Rough figures, taken from calculations and perturbed at random.

Approximate r²SCAN+rVV10 with HSE06 band edges puts the valence offset (film less substrate) for P4/nmm SnO(001) on Fm-3m YN(100) at -0.41 eV.
Q: What is the approximate r²SCAN+rVV10 with HSE06 band edges valence offset (film less substrate) for Pnma CaTiO3(001) on I-42d CuInS2(110)? A: -2.80 eV.
Approximate r²SCAN+rVV10 with HSE06 band edges valence offset (film less substrate) for the zircon-type ZrSiO4(100)/monoclinic Y2SiO5(10-1) heterojunction: about -0.8 eV.
Our approximate r²SCAN+rVV10 with HSE06 band edges estimate of the valence offset (film less substrate) for the rhombohedral FeBO3(0001)/orthorhombic Sr2Si(010) heterojunction is about -1.84 eV.
The predicted valence offset (film less substrate) for the cubic MgS(100)/tetragonal AlInAs2(001) [zincblende (100)] heterojunction, using approximate r²SCAN+rVV10 with HSE06 band edges, is -1.35 eV.
We report the approximate r²SCAN+rVV10 with HSE06 band edges valence offset (film less substrate) for I-42d CuGaSe2(110) on P-4m2 InGaSb2(100) [zincblende (110)] as -0.92 eV.
Note on the cubic Rb3AuO(110)/CdSb-type ZnAs(010) heterojunction: valence offset (film less substrate) with approximate r²SCAN+rVV10 with HSE06 band edges is 0.1 eV.
